ML-r2SCAN+rVV10 predicts that CrTi4O11 (P2_1/m, no. 11) has a bulk modulus of 94 GPa.
ML-r2SCAN+rVV10 with HSE06 band edges gives the Co(0001)–NaTaO3(010) interface an electron barrier of 0.40 eV.
ML-r2SCAN gives MnCu4Ni4Pt3 (I4/mmm, no. 139) an energy of formation of -0.16 eV per atom.
ML-r2SCAN gives Y3MgSn2F19 (Imm2, no. 44) a hole mass of 14.0 m_e.
ML-DD-r2SCANH with spin-orbit coupling predicts that Ag2InGaTe2S2 (Cmcm) has a predicted band gap of 1.13 eV.
ML-r2SCAN and r2SCAN+rVV10 gives Sr2GeS4 (Pnma, no. 62) a static permittivity of 7.9.
ML-r2SCAN predicts that Al3Zn6Te2Se4N3 (P2_1/m, no. 11) has an energy of formation of -0.80 eV per atom.
ML-HSE06 gives Al4Zn3In4Ge3N14 (P-6, no. 174) a predicted band gap of 2.13 eV.
ML-r2SCAN gives Y2InAg19Sb3Au3 (F222, no. 22) a shear modulus of 26.4 GPa.
ML-r2SCAN gives a (11-1)-oriented Sc6GeAs2Se3 surface (C2/m, no. 12) a surface energy of 0.83 J/m².
ML-r2SCAN gives Li3MgMnN3 (R-3, no. 148) a shear modulus of 77 GPa.
ML-r2SCAN+rVV10 predicts that RbAuSnTe3 (Ibam, no. 72) (temperature: 300) has a mean lattice thermal conductivity with one isotope of each element at 300 K by the Boltzmann equation in r2SCAN of 0.34 W/(m K).
ML-r2SCAN+U gives Cs3RbCd3NiMo4F24 (C2, no. 5) a hole mass of 26.8 m_e.
ML-r2SCAN+rVV10 gives a (011)-oriented Tb2TeSe2 surface (Immm, no. 71) a surface energy of 0.50 J/m².
ML-HSE06 predicts that Rb2Ir(BrO3)6 (R-3, no. 148) has a predicted band gap of 1.82 eV.
ML-r2SCAN+rVV10 gives a (130)-oriented Ag2MnSe3S surface (P1, no. 1) a work function of 5.62 eV.
ML-DD-RSH-CAM with spin-orbit coupling predicts that Li3CuRu8O22 (P1, no. 1) has a predicted band gap of 1.18 eV.
ML-r2SCAN predicts that MnNiCoGe (I-4m2, no. 119) has a predicted band gap of 0.00 eV.
ML-HSE06 + spin-orbit coupling predicts that In0.75Ga0.25As/In0.1875Al0.5Ga0.3125P on GaAs(001) (remark: this method failed a lab check) has an electron barrier from the first layer into the second of 0.57 eV.
ML-r2SCAN+rVV10 with HSE06 band edges predicts that a native Ga interstitial (Ga_i) in ZnGa2Se4 (R-3m, no. 166) (remark: further charges may be stable) has a transition level above valence band (+1/0) of 1.03 eV.
ML-r2SCAN+rVV10 predicts that the Na(110)–AlF3(01−12) interface (remark: this method failed a lab check) has a work of separation of 0.65 J/m².
ML-r2SCAN gives Co6GeB2 (Immm, no. 71) a predicted band gap of 0.00 eV.
ML-r2SCAN predicts that amorphous Mo46Al16Ni20Zr18 (remark: a learned potential made the glass) has a formation energy of -0.02 eV/atom.
ML-r2SCAN gives Fe3Pt17Ge4 (P-62m, no. 189) a predicted band gap of 0.00 eV.
an ML model of the study of adsorption in HSE06 (starting from r2SCAN's structures) gives a (100)-oriented Au32TeS15 surface (P-43m, no. 215) an adsorption energy of Cl by HSE06 of -0.07 eV.
ML-HSE06+D3 gives Cs2Li2CeSe4 (C2/m) an energy of formation of -1.62 eV per atom.
ML-r2SCAN+rVV10 predicts that AlTeSeS glass (atomic ratio Al:Te:Se:S = 11:51:8:30) (remark: a learned potential made the glass) has a density of 4.57 g/cm³.
ML-r2SCAN+rVV10 on a learned potential's paths predicts that In_i diffusion in Ba2In13SbAs3P10 (P4/mmm, no. 123) (path: the easiest) has a migration barrier of 0.44 eV.
ML-r2SCAN+rVV10 predicts that LaAsSbTe glass (atomic ratio La:As:Sb:Te = 13:19:15:53) (remark: a learned potential made the glass) has a density of 5.68 g/cm³.
ML-r2SCAN gives W3Sc3PdGe2 (Amm2) a bulk modulus of 159 GPa.
ML-r2SCAN+rVV10 gives a (100)-oriented Rb2GeSe3 surface (P-1, no. 2) a surface energy of 0.22 J/m².
ML-r2SCAN+rVV10 predicts that the Ir(111)–Si-terminated W5Si3(110) interface (remark: this method failed a lab check) has a work of separation of 4.34 J/m².